# Machine-learning estimates for known or invented materials

crystal; method; remark; result
interface of sodium antimonate with strontium stannate (substrate: NdGaO3(001)); an ML model of a dielectric-dependent hybrid + SOC; this method failed a lab check; conduction band offset E_c(SrSnO3) − E_c(NaSbO3) 1.44 eV
interface of Ba0.5Pb0.5TiO3 with Sr0.5Ca0.5Zr0.75Ti0.25O3 (substrate: LaScO3(001)); an ML model of a dielectric-dependent hybrid + SOC; this method failed a lab check; conduction band offset E_c(Sr0.5Ca0.5Zr0.75Ti0.25O3) − E_c(Ba0.5Pb0.5TiO3) 1.05 eV
interface of PbHf0.75Sn0.25O3 with silver niobate (substrate: BaSn0.5Ti0.5O3(001)); an ML model of a dielectric-dependent hybrid + SOC; this method failed a lab check; conduction band offset E_c(AgNbO3) − E_c(PbHf0.75Sn0.25O3) -1.08 eV
interface of potassium niobate with KTa0.75Nb0.25O3 (substrate: LSAT(001)); an ML model of a dielectric-dependent hybrid + SOC; this method failed a lab check; conduction band offset E_c(KTa0.75Nb0.25O3) − E_c(KNbO3) 0.44 eV
interface of Sr0.5Pb0.5ZrO3 with potassium niobate (substrate: NaNbO3(001)); an ML model of a dielectric-dependent hybrid + SOC; this method failed a lab check; conduction band offset E_c(KNbO3) − E_c(Sr0.5Pb0.5ZrO3) -2.11 eV
interface of SrHf0.25Sn0.75O3 with potassium tantalate (substrate: NdScO3(001)); an ML model of a dielectric-dependent hybrid + SOC; this method failed a lab check; conduction band offset E_c(KTaO3) − E_c(SrHf0.25Sn0.75O3) -1.24 eV
interface of PbZr0.5Ti0.5O3 with potassium niobate (substrate: LaScO3(001)); an ML model of a dielectric-dependent hybrid + SOC; this method failed a lab check; conduction band offset E_c(KNbO3) − E_c(PbZr0.5Ti0.5O3) -1.06 eV
interface of Sr0.5Ca0.5Zr0.5Ti0.5O3 with Ca0.5Pb0.5Sn0.75Ge0.25O3 (substrate: SrTiO3(001)); an ML model of a dielectric-dependent hybrid + SOC; this method failed a lab check; conduction band offset E_c(Ca0.5Pb0.5Sn0.75Ge0.25O3) − E_c(Sr0.5Ca0.5Zr0.5Ti0.5O3) -0.56 eV
Ca0.5Pb0.5Zr0.5Hf0.5O3/KNbO3 on PrScO3(001); an ML model of a dielectric-dependent hybrid + SOC; this method failed a lab check; conduction band offset E_c(KNbO3) − E_c(Ca0.5Pb0.5Zr0.5Hf0.5O3) -2.49 eV
interface of β-Al0.75In0.25GaO3 with β-Al1.5In0.25Ga0.25O3 (substrate: β-Al1.25Ga0.75O3(001)); an ML model of a dielectric-dependent hybrid + SOC; this method failed a lab check; conduction band offset E_c(β-Al1.5In0.25Ga0.25O3) − E_c(β-Al0.75In0.25GaO3) 0.48 eV
interface of potassium tantalate with SrZr0.75Ge0.25O3 (substrate: La0.5Y0.5Sc0.5Lu0.5O3(001)); an ML model of a dielectric-dependent hybrid + SOC; this method failed a lab check; conduction band offset E_c(SrZr0.75Ge0.25O3) − E_c(KTaO3) 2.14 eV
interface of β-(Al0.75Ga0.25)2O3 with β-AlIn0.5Ga0.5O3 (substrate: β-Al0.75In0.5Ga0.75O3(−201)); an ML model of a dielectric-dependent hybrid + SOC; this method failed a lab check; conduction band offset E_c(β-AlIn0.5Ga0.5O3) − E_c(β-Al1.5Ga0.5O3) -0.75 eV
β-Al1.25In0.5Ga0.25O3/β-Al0.75In0.25GaO3 on β-Al1.5In0.5O3(010); an ML model of a dielectric-dependent hybrid + SOC; this method failed a lab check; conduction band offset E_c(β-Al0.75In0.25GaO3) − E_c(β-Al1.25In0.5Ga0.25O3) 0.14 eV
interface of PbSn0.75Ti0.25O3 with calcium hafnate (substrate: PbSnO3(001)); an ML model of a dielectric-dependent hybrid + SOC; this method failed a lab check; conduction band offset E_c(CaHfO3) − E_c(PbSn0.75Ti0.25O3) 2.32 eV
CaTiO3/LaAl0.75Lu0.25O3 on SrTiO3(001); an ML model of a dielectric-dependent hybrid + SOC; this method failed a lab check; conduction band offset E_c(LaAl0.75Lu0.25O3) − E_c(CaTiO3) 2.42 eV
β-Al0.75In0.25GaO3/β-Al0.25In0.5Ga1.25O3 on β-AlGaO3(001); an ML model of a dielectric-dependent hybrid + SOC; this method failed a lab check; conduction band offset E_c(β-Al0.25In0.5Ga1.25O3) − E_c(β-Al0.75In0.25GaO3) -0.71 eV
interface of Ba0.5Pb0.5Hf0.5Sn0.5O3 with KTa0.25Nb0.75O3 (substrate: CaTiO3(001)); an ML model of a dielectric-dependent hybrid + SOC; this method failed a lab check; conduction band offset E_c(KTa0.25Nb0.75O3) − E_c(Ba0.5Pb0.5Hf0.5Sn0.5O3) -1.64 eV
LaAl0.75Sc0.25O3/Ba0.5Sr0.5TiO3 on AgNbO3(001); an ML model of a dielectric-dependent hybrid + SOC; this method failed a lab check; conduction band offset E_c(Ba0.5Sr0.5TiO3) − E_c(LaAl0.75Sc0.25O3) -2.50 eV
interface of Ba0.5Sr0.5Sn0.25Ge0.75O3 with Ba0.5Pb0.5Sn0.25Ti0.75O3 (substrate: KTaO3(001)); an ML model of a dielectric-dependent hybrid + SOC; this method failed a lab check; conduction band offset E_c(Ba0.5Pb0.5Sn0.25Ti0.75O3) − E_c(Ba0.5Sr0.5Sn0.25Ge0.75O3) 1.37 eV
β-Al0.75Ga1.25O3/β-Al1.25Ga0.75O3 on β-AlIn0.25Ga0.75O3(010); an ML model of a dielectric-dependent hybrid + SOC; this method failed a lab check; conduction band offset E_c(β-Al1.25Ga0.75O3) − E_c(β-Al0.75Ga1.25O3) 0.53 eV
interface of β-AlIn0.5Ga0.5O3 with β-(Al0.75Ga0.25)2O3 (substrate: β-Al0.75Ga1.25O3(010)); an ML model of a dielectric-dependent hybrid + SOC; this method failed a lab check; conduction band offset E_c(β-Al1.5Ga0.5O3) − E_c(β-AlIn0.5Ga0.5O3) 1.60 eV
interface of β-(Al0.375Ga0.625)2O3 with β-(In0.25Ga0.75)2O3 (substrate: β-In0.5Ga1.5O3(−201)); an ML model of a dielectric-dependent hybrid + SOC; this method failed a lab check; conduction band offset E_c(β-In0.5Ga1.5O3) − E_c(β-Al0.75Ga1.25O3) -0.54 eV
interface of β-(Al0.125Ga0.875)2O3 with β-Ga2O3 (substrate: β-Al1.25In0.5Ga0.25O3(001)); an ML model of a dielectric-dependent hybrid + SOC; this method failed a lab check; conduction band offset E_c(β-Ga2O3) − E_c(β-Al0.25Ga1.75O3) -0.18 eV
interface of LaIn0.5Y0.5O3 with Ba0.5Pb0.5HfO3 (substrate: BaTiO3(001)); an ML model of a dielectric-dependent hybrid + SOC; this method failed a lab check; conduction band offset E_c(Ba0.5Pb0.5HfO3) − E_c(LaIn0.5Y0.5O3) -2.04 eV
LaAl0.5Sc0.5O3/SrZr0.5Hf0.5O3 on SrTiO3(001); an ML model of a dielectric-dependent hybrid + SOC; this method failed a lab check; conduction band offset E_c(SrZr0.5Hf0.5O3) − E_c(LaAl0.5Sc0.5O3) -0.76 eV
KTa0.5Nb0.5O3/LaIn0.5Lu0.5O3 on CaZr0.5Ge0.5O3(001); an ML model of a dielectric-dependent hybrid + SOC; this method failed a lab check; conduction band offset E_c(LaIn0.5Lu0.5O3) − E_c(KTa0.5Nb0.5O3) 3.17 eV
K0.5Ag0.5TaO3/SrZrO3 on SrTiO3(001); an ML model of a dielectric-dependent hybrid + SOC; this method failed a lab check; conduction band offset E_c(SrZrO3) − E_c(K0.5Ag0.5TaO3) 1.76 eV
interface of lanthanum aluminate with Sr0.5Pb0.5Sn0.5Ti0.5O3 (substrate: GdScO3(001)); an ML model of a dielectric-dependent hybrid + SOC; this method failed a lab check; conduction band offset E_c(Sr0.5Pb0.5Sn0.5Ti0.5O3) − E_c(LaAlO3) -0.83 eV
β-Al1.5In0.25Ga0.25O3/β-AlGaO3 on β-Al0.75Ga1.25O3(−201); an ML model of a dielectric-dependent hybrid + SOC; this method failed a lab check; conduction band offset E_c(β-AlGaO3) − E_c(β-Al1.5In0.25Ga0.25O3) -0.14 eV
interface of K0.5Ag0.5TaO3 with lanthanum aluminate (substrate: LSAT(001)); an ML model of a dielectric-dependent hybrid + SOC; this method failed a lab check; conduction band offset E_c(LaAlO3) − E_c(K0.5Ag0.5TaO3) 1.71 eV
interface of β-Al0.75In0.25GaO3 with β-AlGaO3 (substrate: β-In0.25Ga1.75O3(010)); an ML model of a dielectric-dependent hybrid + SOC; this method failed a lab check; conduction band offset E_c(β-AlGaO3) − E_c(β-Al0.75In0.25GaO3) 0.50 eV
interface of KNb0.5Sb0.5O3 with Ba0.5Ca0.5SnO3 (substrate: LaSc0.25In0.75O3(001)); an ML model of a dielectric-dependent hybrid + SOC; this method failed a lab check; conduction band offset E_c(Ba0.5Ca0.5SnO3) − E_c(KNb0.5Sb0.5O3) -0.62 eV